ML-DFT-r2SCAN gives MnPGe (C2/m, No. 12) a reflectance at 650 nm of 50 %. ML-DFT-r2SCAN gives Ta5RhAu4 (P4/mmm, No. 123) a reflectance at 650 nm of 61 %. ML-DFT-r2SCAN predicts that La3TiW4 (Cmmm, No. 65) has a reflectance at 650 nm of 59 %. ML-DFT-r2SCAN gives YTi2Pd9 (P4/mmm) a reflectance at 650 nm of 63 %. ML-DFT-r2SCAN predicts that La2Pt17Rh51Au6 (R-3m) has a reflectance at 650 nm of 76 %. ML-DFT-r2SCAN gives Pb2RhCu5 (Pbam, No. 55) a reflectance at 650 nm of 63 %. ML-DFT-r2SCAN gives Au7Ir2 (P-31m, No. 162) a reflectance at 650 nm of 68 %. ML-r2SCAN+rVV10 gives Sr2Nb6Zn5Fe9 (Pm, No. 6) a reflectance at 650 nm of 55 %. ML-DFT-r2SCAN predicts that Y3CuHg5 (P-62m, No. 189) has a reflectance at 650 nm of 57 %. ML-DFT-r2SCAN gives YScGe (P-62m, No. 189) a reflectance at 650 nm of 47 %. ML-DFT-r2SCAN predicts that Ti3Ni2Ga (Fd-3m, No. 227) has a reflectance at 650 nm of 55 %. ML-DFT-r2SCAN predicts that YAg9Bi2 (R-3m) has a reflectance at 650 nm of 68 %. ML-DFT-r2SCAN predicts that Mg2PtZn2 (Immm, No. 71) has a reflectance at 650 nm of 73 %. ML-DFT-r2SCAN gives BaAc4As2 (P2) a reflectance at 650 nm of 45 %. ML-DFT-r2SCAN predicts that CsRbLa4Ni8As6 (P1) has a reflectance at 650 nm of 45 %. ML-DFT-r2SCAN predicts that YNiSi (P2_1/c, No. 14) has a reflectance at 650 nm of 52 %.